Neural-network predictions for known or invented materials (not calculations).

Compound; Space group; System; Theory; Remark; Result
Er2O2Se(0001) [P-3m1] covered by SnS2(0001) [P-3m1], fit 2; -; -; ML-r²SCAN+rVV10 with HSE06 band edges; 4f levels left out; valence-band offset (SnS2 minus Er2O2Se) -2.01 eV
ScB12 on top of CdSe(0001); -; -; ML-r²SCAN; -; interfacial energy σ 1.28 J m-2
orthorhombic KCu2TaS4(110) surface; Ama2; -; ML-r²SCAN; -; surface energy per unit area 0.22 J m-2
orthorhombic Ra6Ni7F26; Immm; -; ML-r²SCAN+U; -; electron band mass 13.4 m_e
SiO2–B2O3–P2O5 glass (62.1 mol% SiO2, 22.1 mol% B2O3, 15.9 mol% P2O5); -; -; ML-r²SCAN+rVV10; a learned potential made the glass; Young's modulus 49.0 GPa
monolayer InSe supported on HfTe2; -; -; ML-r²SCAN+rVV10 with HSE06 band edges; this method failed a lab check; n-type Schottky barrier 0.81 eV
interface of InGaN (In content 18.75%) with InAlN (In content 12.5%), pseudomorphic on GaN(10−10); -; -; ML-HSE06+SOC; this method failed a lab check; valence-band offset (In0.1875Ga0.8125N minus In0.125Al0.875N) 0.59 eV
interface of LaInO3 with Ba0.5Sr0.5Zr0.75Sn0.25O3, pseudomorphic on KTaO3(001); -; -; an ML model of a dielectric-dependent hybrid+SOC; this method failed a lab check; valence-band offset (LaInO3 minus Ba0.5Sr0.5Zr0.75Sn0.25O3) 0.76 eV
orthorhombic K2AgSb; Cmcm; Te_Sb center; ML-HSE; further charges may be stable; ε(+/0) − Ev 1.67 eV
tetragonal SrS3 (strontium trisulfide); P-42_1m; Br_S center; ML-r²SCAN with HSE06 band edges; further charges may be stable; ε(+/0) − Ev 0.83 eV
amorphous Zn71Si22In7 oxide; -; -; ML-r²SCAN+rVV10; a learned potential made the glass; Young's modulus 87 GPa
cubic ZnIr2S4; Fd-3m; at 300 K; ML-r²SCAN; -; lattice contribution to thermal conductivity in the isotopically pure limit 32.2 W/(m K)